Machine-learning estimates, not calculations

formula  method  remark  interface separation energy [J m-2]
P42/mnm IrO2(100) on F-43m ZnS(111)B  surrogate r2SCAN+rVV10  this method failed a lab check: work of separation  0.69
Pm-3m LaSn3(111) on I4/mcm Co2B(101)  surrogate r2SCAN+rVV10  -  2.78
tetragonal Nb4O5(100) on a cubic VRh3(111) substrate  surrogate r2SCAN+rVV10  -  3.77
tetragonal W5Si3(110) on a tetragonal Fe2B(101) substrate  surrogate r2SCAN+rVV10  -  4.91